Machine-learning estimates, not calculations

Q: What does ML-estimated HSE06 give for substitutional Ga on the Si site and S on the O sublattice on neighbouring sites in orthorhombic Si2N2O?
A: The reaction energy gain for Ga_Si(0) + S_O(+1) → Ga_Si–S_O(+1) is 1.98 eV.

Q: What does ML-predicted r2SCAN give for the C interstitial carrying total charge +2 in rock-salt MgO?
A: The energy barrier for diffusion (excluding formation) is 2.36 eV.

Task: estimate the ML-estimated HSE06 result for Si substituting for C and Ti substituting for C side by side in C [Fd-3m].
Answer: pair binding energy at total charge +1 -0.4 eV

Task: estimate the surrogate HSE06 result for one Co atom in an interstitial position and substitutional Zr on the Hf site on neighbouring sites in monoclinic HfO2.
Answer: binding energy (positive if they attract) (Fermi level at mid-gap) 0.03 eV

Q: What does surrogate HSE06 give for the Se_O-Si_O pair in wurtzite ZnO [P63mc] (remark: shallow levels aren't counted)?
A: The transition level below conduction band (+1/0) is 1.27 eV.

Task: estimate the surrogate HSE06 result for a complex of substitutional As on the Ga sublattice and N at an O site in β-Ga2O3 [C2/m].
Answer: binding energy of the pair in charge state +3 -0.53 eV

Q: What does surrogate HSE06 give for interstitial Li next to interstitial N in 4H-SiC (remark: shallow levels aren't counted)?
A: The energy of the +1/0 transition below the conduction band bottom is 2.06 eV.

Q: What does ML-predicted HSE06 give for the -1 state of Re atom at an interstitial site in AlAs (zinc-blende)?
A: The activation energy for migration is 1.41 eV.

Task: estimate the ML-predicted r2SCAN result for the 0 state of W substituting Sc and migrating via a Sc vacancy in Sc2O3 [Ia-3] (bixbyite).
Answer: kinetic barrier to long-range diffusion 3.36 eV

Task: estimate the ML-HSE06 result for a La atom occupying an Al site next to a Cl_i interstitial in theta-Al2O3 [C2/m] (remark: shallow levels aren't counted).
Answer: energy of the +2/+1 transition above the valence band top 0.31 eV

Task: estimate the ML-predicted HSE06 result for the nearest-neighbour configuration of Be at an interstitial site and substitutional Si on the Ga site in wurtzite GaN [P63mc].
Answer: binding energy of the pair in charge state +1 -0.2 eV

Q: What does estimated HSE06 give for the Ag_Si-O_i complex in diamond cubic Si [Fd-3m]?
A: The binding energy (positive if they attract) (Ag_Si(+1) + O_i(0) → Ag_Si–O_i(+1)) is 0.64 eV.

Task: estimate the ML-HSE06 result for a complex of a C_Si substitution and interstitial K in zinc-blende SiGe (an ordered alloy).
Answer: charge-conserving binding energy for C_Si(0) + K_i(+1) → C_Si–K_i(+1) 0.03 eV

Q: What does surrogate HSE06 give for the Ni_In-V_O complex in bixbyite In2O3 [Ia-3]?
A: The binding energy (positive if they attract) (Ni_In(0) + v_O(+2) → Ni_In–v_O(+2)) is 0.67 eV.

Task: estimate the surrogate HSE06 result for Cl on S's site next to interstitial N in 2H-MoS2 [P63/mmc].
Answer: binding energy (positive if they attract) (Cl_S(0) + N_i(0) → Cl_S–N_i(0)) 0.95 eV

Task: estimate the surrogate HSE06 result for interstitial Au with charge +1 in LaAlO3 (rhombohedral).
Answer: diffusion barrier 1.12 eV

Q: What does surrogate r2SCAN give for interstitial Sn atoms [0] in ZrO2 (tetragonal)?
A: The diffusion barrier is 1.26 eV.

Task: estimate the ML-predicted r2SCAN result for Ti_i with charge +2 in zinc-blende CdTe.
Answer: migration barrier 1 eV

Q: What does ML-predicted HSE06 give for an empty S lattice site with Zr occupying one W site as its nearest neighbour in 2H-WS2?
A: The pair binding energy (Zr_W(-1) + v_S(0) → Zr_W–v_S(-1)) is 0.44 eV.

Task: estimate the estimated HSE06 result for a complex of Be on the Hf site and Si in place of one Hf atom in HfZrO4 [Pc] (an ordered alloy).
Answer: binding energy when E_F lies at the conduction band's bottom 0.13 eV

Task: estimate the ML-estimated HSE06 result for a complex of As substituting for N and Zr in place of one Al atom in wurtzite AlN [P63mc] (remark: shallow levels aren't counted).
Answer: thermodynamic +2/+1 level above the valence band 0.74 eV

Task: estimate the ML-predicted HSE06 result for the interstitial I atom carrying total charge +1 in InP [F-43m] (zinc-blende).
Answer: migration barrier 1.12 eV

Q: What does ML-predicted HSE06 hybrid DFT give for interstitial vanadium next to Zn on the Cu site in cuprite Cu$_2$O (remark: shallow levels aren't counted)?
A: The charge-state transition level (1+/0) referenced to the VBM is 1.53 eV.

Q: What does estimated HSE06 give for P on Ti's site next to S on O's site in anatase TiO2?
A: The binding energy (positive if they attract) (P_Ti(+1) + S_O(0) → P_Ti–S_O(+1)) is 0.74 eV.